None of the values below was calculated or measured; each is a machine-learned estimate of what the named method would yield. Some random noise has been added.

Note that the ML-r2SCAN segregation energy (energy change on moving the dopant from inside the semiconductor to its most stable interface site) for a single W interstitial at the plane of contact between YNi and Si(001) (remark: an idealized interface) is -2.54 eV.
Entry for a single Pd interstitial at the junction of Y3Ge5 and Si(111) (remark: an idealized interface): ML-r2SCAN segregation energy per atom (most stable interface position minus a position inside the semiconductor) = -0.74 eV.
Modelling substitutional Sn at the interface of Re on Ge(001) (remark: an idealized interface) with ML-r2SCAN, one finds that the dopant segregation energy is about -0.2 eV.
Note on the Be-on-Si substitution in the interfacial region of ScNiSi (relaxed from COD 1523283)/Si(111) (remark: an idealized interface): best-site segregation energy with ML-r2SCAN is about -1.5 eV.
Property: bulk-to-interface segregation energy; system: Ni at an interstitial site at the Si(111) face beneath a layer of Zr (hcp) (remark: an idealized interface); ML-r2SCAN value: -1.8 eV.
With the ML-r2SCAN functional, the interfacial dopant segregation energy for the HfSi (FeB type)/Ge(110) heterointerface hosting Fe at an interstitial site (remark: an idealized interface) works out to -3.1 eV.
Result for an interstitial Co atom at the AuCu/Ge(110) interface (remark: an idealized interface), ML-r2SCAN level, bulk-to-interface segregation energy: -0.79 eV.
The ML-r2SCAN segregation energy per atom (most stable interface position minus a position inside the semiconductor) for the W (bcc)/SiGe(110) heterointerface hosting Bi substituting for Si (remark: an idealized interface) is about -0.3 eV.
What does ML-r2SCAN give for the segregation energy (final minus initial energy as the dopant leaves the semiconductor interior for the best interface site) of an interface between ErAs (rock salt) and Ge(110) containing one Au atom in an interstitial position (remark: an idealized interface)? -3.7 eV.
The ML-r2SCAN functional places the dopant segregation energy (positive if the dopant prefers the semiconductor interior to every interface site) for the Ti_i defect located at the SiGe(110)/LaSi2 boundary (remark: an idealized interface) at about -2.02 eV.
Going by ML-r2SCAN, the segregation energy (energy change on moving the dopant from inside the semiconductor to its most stable interface site) for the Ta_i defect where YGe (CrB type) meets Si(001) (remark: an idealized interface) should be about -2.3 eV.
For the dopant segregation energy for the O interstitial at the plane of contact between Y2Au and Si(110) (remark: an idealized interface), the ML-r2SCAN value is -2.0 eV.
